Learned estimates of DFT results for known or invented materials

With ML-r2SCAN+rVV10, we obtain for amorphous B49Al34Si17 at 1.852 g/cm³ (remark: a learned potential made the glass) a formation energy E_f of 0.25 eV atom⁻¹.

Calculations on amorphous Al49Nb23Ta16Te12 oxide with ML-r2SCAN+rVV10 (remark: a learned potential made the glass) yield a formation energy E_f of -2.84 eV atom⁻¹.

With ML-r2SCAN+rVV10, we obtain for Si0.61B0.2Al0.19O0.52N0.85 glass (remark: a learned potential made the glass) a formation energy E_f of -1.70 eV atom⁻¹.

With ML-r2SCAN+rVV10, we obtain for amorphous Si91C9 oxide (remark: a learned potential made the glass) a formation energy E_f of -2.92 eV atom⁻¹.

With ML-r2SCAN+rVV10, we obtain for Te80As18S2 glass (remark: a learned potential made the glass) a formation energy E_f of 0.13 eV atom⁻¹.

Calculations on Si0.82Zr0.18O1.17N0.55 glass with ML-r2SCAN+rVV10 (remark: a learned potential made the glass) yield a formation energy E_f of -2.38 eV atom⁻¹.

Calculations on B6H11Si83 glass (density 2.284 g/cm³) with ML-r2SCAN+rVV10 (remark: a learned potential made the glass) yield a formation energy E_f of 0.27 eV atom⁻¹.

Calculations on Se66Si34 glass with ML-r2SCAN+rVV10 (remark: a learned potential made the glass) yield a formation energy E_f of -0.38 eV atom⁻¹.

Calculations on As60Te22S18 glass with ML-r2SCAN+rVV10 (remark: a learned potential made the glass) yield a formation energy E_f of 0.08 eV atom⁻¹.

With ML-r2SCAN+rVV10, we obtain for Te70Ge18Se7Sb5 glass (remark: a learned potential made the glass) a formation energy E_f of 0.05 eV atom⁻¹.

With ML-r2SCAN+rVV10, we obtain for SiO2–P2O5–TiO2 glass (76.8 mol% SiO2, 8.1 mol% P2O5, 15.1 mol% TiO2) (remark: a learned potential made the glass) a formation energy E_f of -2.90 eV atom⁻¹.

With ML-r2SCAN, we obtain for amorphous Ni54N39Ti7 (remark: a learned potential made the glass) a formation energy E_f of -0.01 eV atom⁻¹.

With ML-r2SCAN+rVV10, we obtain for La2O3–ZrO2 glass (55 mol% La2O3, 45 mol% ZrO2) (remark: a learned potential made the glass) a formation energy E_f of -3.71 eV atom⁻¹.

Calculations on Sr0.78Ba0.15Si0.07O0.44N0.42 glass with ML-r2SCAN+rVV10 (remark: a learned potential made the glass) yield a formation energy E_f of -1.83 eV atom⁻¹.

Calculations on glassy Ni50Ta45C5 with ML-r2SCAN (remark: a learned potential made the glass) yield a formation energy E_f of -0.12 eV atom⁻¹.

With ML-r2SCAN+rVV10, we obtain for Te44K37Ag10Si9 glass (remark: a learned potential made the glass) a formation energy E_f of -0.60 eV atom⁻¹.

With ML-r2SCAN+rVV10, we obtain for HfO2-ZrO2-Ta2O5 glass (molar ratio 91.4:7.1:1.5) (remark: a learned potential made the glass) a formation energy E_f of -3.71 eV atom⁻¹.

Calculations on C34H3N14Si49 glass (density 2.328 g/cm³) with ML-r2SCAN+rVV10 (remark: a learned potential made the glass) yield a formation energy E_f of 0.04 eV atom⁻¹.

With ML-r2SCAN+rVV10, we obtain for Te46Sb23Si16Ge15 glass (remark: a learned potential made the glass) a formation energy E_f of 0.06 eV atom⁻¹.

Calculations on amorphous Ga13Sb3Se84 with ML-r2SCAN+rVV10 (remark: a learned potential made the glass) yield a formation energy E_f of -0.14 eV atom⁻¹.

Calculations on amorphous Si61Hf39 oxide with ML-r2SCAN+rVV10 (remark: a learned potential made the glass) yield a formation energy E_f of -3.21 eV atom⁻¹.

With ML-r2SCAN+rVV10, we obtain for Ga2O3–GeO2–ZrO2 glass (37 mol% Ga2O3, 34.2 mol% GeO2, 28.8 mol% ZrO2) (remark: a learned potential made the glass) a formation energy E_f of -2.28 eV atom⁻¹.

Calculations on amorphous Ga29Te50Se21 with ML-r2SCAN+rVV10 (remark: a learned potential made the glass) yield a formation energy E_f of -0.27 eV atom⁻¹.

Calculations on ZnO-In2O3-WO3 glass (molar ratio 87.8:5.8:6.3) with ML-r2SCAN+rVV10 (remark: a learned potential made the glass) yield a formation energy E_f of -1.65 eV atom⁻¹.

With ML-r2SCAN+rVV10, we obtain for Te41As22Ge20Ga17 glass (remark: a learned potential made the glass) a formation energy E_f of -0.07 eV atom⁻¹.

Calculations on Al0.48Si0.43B0.09O0.95N0.51 glass with ML-r2SCAN+rVV10 (remark: a learned potential made the glass) yield a formation energy E_f of -2.31 eV atom⁻¹.

Calculations on amorphous Fe4Se83S13 with ML-r2SCAN+rVV10 (remark: a learned potential made the glass) yield a formation energy E_f of 0.05 eV atom⁻¹.

Calculations on Ta2O5–GeO2–TiO2 glass (36.1 mol% Ta2O5, 39.5 mol% GeO2, 24.5 mol% TiO2) with ML-r2SCAN+rVV10 (remark: a learned potential made the glass) yield a formation energy E_f of -2.71 eV atom⁻¹.

Calculations on La2O3–BaO–TiO2 glass (32.5 mol% La2O3, 35.8 mol% BaO, 31.8 mol% TiO2) with ML-r2SCAN+rVV10 (remark: a learned potential made the glass) yield a formation energy E_f of -3.50 eV atom⁻¹.

With ML-r2SCAN+rVV10, we obtain for Se61As21S18 glass (remark: a learned potential made the glass) a formation energy E_f of 0.03 eV atom⁻¹.

With ML-r2SCAN+rVV10, we obtain for SiO2–ZrO2–La2O3 glass (70.5 mol% SiO2, 24.2 mol% ZrO2, 5.3 mol% La2O3) (remark: a learned potential made the glass) a formation energy E_f of -3.19 eV atom⁻¹.

With ML-r2SCAN, we obtain for glassy Fe83In17 (remark: a learned potential made the glass) a formation energy E_f of 0.18 eV atom⁻¹.